Machine-learning estimates, not calculations

Q: What does ML-predicted HSE06 give for Be on Sn's site next to Lu on Sn's site in alpha-SnO [P4/nmm]?
A: The binding energy of the neutral pair is 0.3 eV.

Q: What does ML-estimated HSE06 give for Zn in interstitial configuration in charge state +2 in ZrSiO4 (zircon-type)?
A: The diffusion barrier is 0.1 eV.